This document contains no calculations or measurements, only machine-learned estimates of what each named method would give. Some random noise has been added.

Turning to the Au (fcc)/Si (111) heterointerface hosting gallium on a host lattice site (remark: an idealized interface), the ML-r2SCAN segregation energy (energy change on moving the dopant from inside the semiconductor to its most stable interface site) amounts to -1.11 eV.
For the PdCu3/Si (111) interface with tin on the Si sublattice (remark: an idealized interface), we find the ML-r2SCAN segregation energy (dopant energy at the best interface site minus that inside the semiconductor) to be -0.7 eV.
Evaluating the relaxed separation work for OsO2 (101) covered first with hydrogen at a dose of 1.3e15 cm^-2 and then with Ag (111) (remark: this method has passed no lab check, and failed one on pairs that react) with ML-r2SCAN+rVV10 gives about 0.6 J/m².
In the case of diamond cubic Si (Fd-3m) containing one scandium atom in an interstitial position attached to a complex of one vacancy and one In on adjoining lattice sites, the attachment energy (one extra neutral interstitial joining a neutral cluster, positive if bound) from ML-HSE06 is 2.7 eV.
Applied to the interface between Ta (110) and Nb2O5 (111) containing 7.9 silicon atoms per square nanometre (remark: not checked against measurements), ML-r2SCAN gives the work of separation after relaxation as about 0.7 J/m².
For Fe (110) on La-terminated La2SiO5 (010) with a sheet density of 8.1e14 nitrogen atoms per cm² between them (remark: not checked against measurements), the relaxed work of separation (cost per unit area of detaching the film, with the impurity on the more favourable face) at the ML-r2SCAN level of theory is 1.4 J/m².
ML-HSE06 binding energy (positive if they attract) (between neutral defects) for the Cu-Ag pair (CuGe–AgGe) in α-Ge: about 0.92 eV.
Note on the antimony-on-Si substitution at the interface of SiGe (100) with an overlayer of CoSi2 (remark: an idealized interface): dopant segregation energy (positive if the dopant prefers the semiconductor interior to every interface site) with ML-r2SCAN is -0.7 eV.
If ML-r2SCAN is used for the Co/Si (100) interface with the vanadium interstitial (remark: an idealized interface), the resulting segregation energy is -2.6 eV.
For Ca on Ge's site next to Cl on Ge's site in diamond-cubic Ge (Fd-3m), ML-HSE06 gives the pairing energy (neutral defects, positive = bound) as about 3.3 eV.
Result for a vacant site bordered by three Se in substitutional positions in diamond cubic elemental silicon (Fd-3m) after capturing an extra scandium atom between lattice sites (remark: all defects neutral), ML-HSE06 level, binding energy of the added interstitial: 1.9 eV.
In this work, the segregation energy (minimum dopant energy over interface sites minus its energy within the semiconductor) for tellurium occupying one Si site located at the Si (100)/Ti3Au boundary (remark: an idealized interface) at the ML-r2SCAN level is -1.9 eV.
The entry for La on Ti's site next to Ta on Ti's site in tetragonal SrTiO3 (I4/mcm) records the ML-HSE06 association energy for neutral defects (> 0 is attractive) as 2.90 eV.
